A fitted model's guesses.

We ran ML-r²SCAN with HSE06's shift on glassy Zr₁₈.₃Hf₁₃.₉B₂.₉Sr₁.₅O₄₉.₄N₁₃.₉ (remark: a learned potential made the glass; this method failed a lab check) and found that its predicted E_g (Tauc) is 3.72 eV.
When FeGe₂Ir₄ in #166 is calculated with ML-DFT-PBEsol, the bulk resistivity at room temperature is 12.7 micro-ohm cm.
We ran ML-DFT-r2SCAN on N₄WZr₂ (110) in #227 and found that its WF is 3.60 eV.
We ran ML-r²SCAN+rVV10 with HSE06 band edges on Zn(0001)/rutile-structured SiO₂(110) and found that its electron injection barrier is 2.50 eV.
When N₉O₁₀Sr₅Ta₈Ti₄ in #164 is calculated with ML-DFT-r2SCAN, the predicted energy band gap is 0.00 eV.
When amorphous Ni50Fe50 oxynitride with 95% N is calculated with ML-DFT-r2SCAN (remark: a learned potential made the glass), the total dielectric constant (electronic + ionic) is 16.8.
When monolayer HfS₂ in contact with Ru(0001) is calculated with ML-r²SCAN+rVV10, the work of adhesion W_adh for rigid separation is 1.62 J/m².
When Ge₃Ni₆Sb₇Ti₃ in #194 is calculated with ML-DFT-r2SCAN (remark: without LO-TO splitting), the highest-frequency Γ mode without LO–TO splitting is 295 1/cm.
We ran ML-r²SCAN+rVV10 on monolayer WS₂ in contact with Cu(111) and found that its work of adhesion W_adh for rigid separation is 0.83 J/m².
We ran ML-DFT-r2SCAN on GeSr₂ (331) in #225 and found that its specific surface energy is 0.58 J/m².
When W(110) on NaCl(110) (rock salt structure) is calculated with ML-r²SCAN+rVV10 with HSE06 band edges, the electron injection barrier is 2.11 eV.
We ran ML-r²SCAN+rVV10 on Hf(0001) on Pb-ended PbTiO3(100) (tetragonal perovskite structure) (remark: this method failed a lab check) and found that its W_sep is 1.73 J/m².
When CoO₄PdSr in #74 is calculated with ML-r²SCAN+U, the effective hole mass is 3.4 m_0.
When PbSe₃Zr₄ in #139 is calculated with ML-r²SCAN+rVV10, quasi-harmonic to first order, the r²SCAN orientation-averaged coefficient of linear thermal expansion at 300 K is 11.2 ppm/K.
We ran ML-r²SCAN, quasi-harmonic to first order on BaCu3SbO5 in P4/nmm and found that its r²SCAN orientation-averaged coefficient of linear thermal expansion at 300 K is 12.4 ppm/K.
We ran an ML model of a learned potential on amorphous Al46Ta30Ir24 oxide and found that its density is 5.07 g/cm3.
When BTi₃ in #223 is calculated with ML-OFR2, the predicted energy band gap is 0.00 eV.
We ran ML-DFT-HSE06 on a Cl substitutional on Se (Cl_{Se}) in GeInSe₂TlZn in #52 (remark: further charges may be stable) and found that its (0/+) charge transition level above the VBM is 0.77 eV.
When an isolated Ru solute atom in Ta in #223 is calculated with ML-DFT-r2SCAN, the solution energy relative to the elemental solute is -1.23 eV.
When FeGa₃O₆ in #146 is calculated with ML-r²SCAN+U, with PBEsol+U's ε∞, the static ε_r is 17.8.
We ran ML-DFT-r2SCAN on an amorphous SiO₂/HfO₂ stack with an oxide layer whose cations are 50% gallium and 50% lutetium (remark: a learned potential made the glass; this method failed a lab check; the HfO2 is largely crystalline) and found that its threshold voltage shift is -0.078 V.
We ran ML-r²SCAN+rVV10 on monolayer GaS in contact with AuAl₂(111) and found that its work of adhesion W_adh for rigid separation is 0.32 J/m².
We ran ML-HSE06+SOC on the junction between ZnₓCd₁₋ₓSe (x = 0.5625) and CdₓMg₁₋ₓSe (x = 0.625), (001) orientation, at the in-plane lattice constant of InP (remark: this method failed a lab check) and found that its valence band step from the second layer to the first layer is 0.22 eV.
When glassy Ga₂₃.₅Si₁₃.₈O₆₂.₈ is calculated with ML-r²SCAN+rVV10 (remark: a learned potential made the glass), the ΔE_form is -2.35 eV atom⁻¹.